* alpha-boron suboxide, N_O center: ML-r2SCAN with HSE06 band edges (remark: further charges may be stable) acceptor level (-/0) above Ev 1.45 eV
* rhombohedral Al3As5Ca3 (space group R-3c, No. 167), V_Ca center: ML-r2SCAN+rVV10 with HSE06 band edges (remark: further charges may be stable) acceptor level (-/0) above Ev 0.06 eV
* celsian-type Al2BaGe2O8, N_Ge center: ML-HSE (remark: further charges may be stable) acceptor level (-/0) above Ev 3.60 eV
* In7S10 (space group R32), Sn on S's site: ML-HSE (remark: further charges may be stable) acceptor level (-/0) above Ev 1.84 eV